Machine-learning estimates for materials that may not exist (not simulated directly):

ML-DFT (r2SCAN) predicts that NaCr5S8 in #8 has an E_ZPE of 45 meV per atom.

ML-r2SCAN+rVV10 predicts that Ba2CdSeS2 in Cmc21 has an E_ZPE of 25 meV per atom.

ML-r2SCAN+rVV10 predicts that ZnSb2S4 in #12 has an E_ZPE of 33 meV per atom.

ML-DFT (r2SCAN) predicts that Fr3RhF6 in #225 has an E_ZPE of 37 meV per atom.

ML-r2SCAN+rVV10 predicts that Sr2GaAsSe5 in Cmc21 has an E_ZPE of 24 meV per atom.

ML-DFT (r2SCAN) predicts that ZrIrCuIn in F-43m has an E_ZPE of 24 meV per atom.

ML-DFT (r2SCAN) gives FeIr4 in #87 an E_ZPE of 28 meV per atom.

ML-r2SCAN+U predicts that Ba2NbCr2CuAuO11 in #2 has an E_ZPE of 62 meV per atom.

ML-DFT (r2SCAN) predicts that NaGaWO5 in #15 has an E_ZPE of 68 meV per atom.

ML-r2SCAN+rVV10 predicts that BaGa2TeS3 in #1 has an E_ZPE of 33 meV per atom.

ML-DFT (r2SCAN) gives Ca6HfO8 in #225 an E_ZPE of 58 meV per atom.

ML-DFT (r2SCAN) predicts that MgLiScS3 in #11 has an E_ZPE of 44 meV per atom.

ML-r2SCAN+rVV10 predicts that Li2CoS2 in Ibam has an E_ZPE of 45 meV per atom.

ML-r2SCAN+rVV10 predicts that B12H14N4S2 in P-1 has an E_ZPE of 195 meV per atom.

ML-DFT (r2SCAN) predicts that Li2HfF6 in #136 has an E_ZPE of 54 meV per atom.